Estimates for ideal, clean interfaces

YSe (100) [Fm-3m] deposited on CsS (101) [Immm] was studied in ML-r²SCAN+rVV10 (remark: this method failed a lab check: work of separation), where its ideal work of separation (W_sep) equals 0.7 J/m2.
P6/mmm ScB2(10-11) on Pm-3m YbIn(111) was studied in ML-r²SCAN+rVV10, where its ideal work of separation (W_sep) equals 2.5 J/m2.
Within ML-r²SCAN+rVV10, CaAg (010) [Cmcm] deposited on Os (0001) [P6_3/mmc] is found to have an ideal work of separation (W_sep) of 2.6 J/m2.
Within ML-r²SCAN+rVV10, TiSi2 (010) [Cmcm] deposited on LaSn3 (100) [Pm-3m] is found to have an ideal work of separation (W_sep) of 2.2 J/m2.
Within ML-r²SCAN+rVV10, Fm-3m Ir2P(111) on R-3m CdCN2(01-12) (remark: this method failed a lab check: work of separation) is found to have an ideal work of separation (W_sep) of 1.1 J/m2.
Within ML-r²SCAN+rVV10, Nb5Se4 (100) [I4/m] deposited on MoO2 (001) [P4_2/mnm] is found to have an ideal work of separation (W_sep) of 0.6 J/m2.
Within ML-r²SCAN+rVV10, VB2 (10-12) [P6/mmm] deposited on SrAgP (10-10) [P6_3/mmc] (remark: this method failed a lab check: work of separation) is found to have an ideal work of separation (W_sep) of 1.7 J/m2.
Within ML-r²SCAN+rVV10, YSe (100) [Fm-3m] deposited on SrZrO3 (101) [Pnma] (remark: this method failed a lab check: work of separation) is found to have an ideal work of separation (W_sep) of 1.5 J/m2.
Within ML-r²SCAN+rVV10, YPt3 (100) [Pm-3m] deposited on Th (100) [Fm-3m] is found to have an ideal work of separation (W_sep) of 4.6 J/m2.
Cmcm Pd3Te2(110) on Fm-3m Cu(111) was studied in ML-r²SCAN+rVV10, where its ideal work of separation (W_sep) equals 2.3 J/m2.
Rb2SnCl6 (100) [Fm-3m] deposited on LuN (100) [Fm-3m] was studied in ML-r²SCAN+rVV10, where its ideal work of separation (W_sep) equals 0.2 J/m2.
Within ML-r²SCAN+rVV10, CaO (100) [Fm-3m] deposited on Ba2ZnN2 (001) [I4/mmm] is found to have an ideal work of separation (W_sep) of 0.5 J/m2.